Ba3AlP3 in Cmmm, at 300 K | ML-r2SCAN+rVV10 | isotopically pure lattice thermal conductivity: 1.6 W/(m K)
Tc2ZnAl2 in P-3m1, (01-11) surface | ML-r2SCAN meta-GGA | work function: 4.5 eV
In0.125Al0.875P/Al0.875Ga0.125As0.875P0.0625Sb0.0625 on GaP(001) | ML-HSE06 + SOC (remark: this method failed a lab check) | hole barrier from the first layer into the second: -0.8 eV
Pna21 MgSiN2(010) on P63mc CdS(10-10) | ML-r2SCAN+rVV10 with HSE06 band edges | valence offset (film less substrate): -0.6 eV
amorphous S-Ga-Si (33 at.% Ga and 9 at.% Si, balance S) | ML-r2SCAN+D3 (remark: a learned potential made the glass) | formation energy: -0.7 eV/atom
C10H12ZnN10O12 in P-1 | ML-r2SCAN+rVV10 | hole mass: 13 m_e
trigonal Ag2 Si14 Sr1 Th7 in P3m1 | ML-r2SCAN+rVV10 | bulk modulus: 99 GPa
two-layer SiPHO3 slab | ML-r2SCAN+rVV10 (remark: this method failed a lab check) | work of separation: 0.20 J/m²
interface of Si1−xGex (x = 0.28125) with Si0.75Ge0.15625Sn0.09375 on a (001) In0.5Ga0.5P substrate | ML-HSE06 + SOC (remark: this method failed a lab check) | hole barrier from the first layer into the second: 0.0 eV
triclinic (BrH4)2Zn(H2Sb2O7)2·2H2O in P-1 | ML-r2SCAN+rVV10 | predicted band gap: 3.7 eV
W2MoSe6 in P-6m2, Mo vacancy | ML-HSE06 hybrid DFT (remark: further charges may be stable) | transition level above valence band (0/-1): 0.5 eV
tetragonal Ba3 Cr5 N11 in P4/mmm | ML-r2SCAN meta-GGA | energy of formation: -0.7 eV per atom
BaAgB3S6 in Cc | ML-r2SCAN, quasi-harmonic to first order | mean linear thermal expansion at 300 K by r2SCAN: 16 10⁻⁶/K
rhombohedral Ba3 In2 O9 Sc2 in R32 | ML-HSE06 hybrid DFT | electronic permittivity: 4.0
Pbam Pb3O4(100) on top of F-43m VFeSb(110) | ML-r2SCAN+rVV10 with HSE06 band edges | valence offset (film less substrate): -0.8 eV
interface of YInO3 with La0.5Bi0.5In0.5Y0.5O3 on a (001) GdScO3 substrate | an ML model of a dielectric-dependent hybrid + SOC (remark: this method failed a lab check) | hole barrier from the first layer into the second: -0.6 eV